About these data: all values are estimated by a machine-learned model of the named method and are neither calculated nor measured. Some random noise has been added.

This section concerns a film of Os(0001) on NiGe(111) (MnP structure) with F at an areal density of 11.4 nm^-2 at the interface (remark: not checked against measurements), whose relaxed adhesion energy (work per area to split the interface, minimized over which surface keeps the impurity) in estimated r2SCAN is 0.7 J/m2.
The work of separation for the TiN(001)/baddeleyite-type HfO2(111) interface with O at 12.3 atoms per nm² (remark: not checked against measurements), according to estimated r2SCAN, is 0.52 J/m².
Based on estimated r2SCAN, the work of adhesion (energy per area to part the interface into relaxed surfaces, leaving the impurity where the energy is lower) for a layer of CuZn(110) on a substrate of FeSi-type CoSi(110) with O at 9.2 atoms per nm² sandwiched between them (remark: not checked against measurements) is estimated at 1.2 J/m2.
The estimated r2SCAN number for the relaxed adhesion energy (work per area to split the interface, minimized over which surface keeps the impurity) of the Ir(001)/Fe2P-type Pd2Si(0001) junction incorporating C at an areal density of 12.9 nm^-2 (remark: not checked against measurements) is 1.7 J/m2.
For a layer of Au(111) on a substrate of SiC(110) (zinc blende structure) with an amount of H equivalent to 0.85 ML sandwiched between them (remark: this method failed its lab check), estimated r2SCAN+rVV10 gives the separation energy per unit area (after relaxation, impurity kept on the side that minimizes the energy) as 0.4 J/m².
We report the estimated r2SCAN relaxed work of separation for an interface holding N at a dose of 1.2e15 cm^-2 between Re(0001) and wurtzite-type ZnO(10-10) (remark: not checked against measurements) as about 0.4 J/m2.
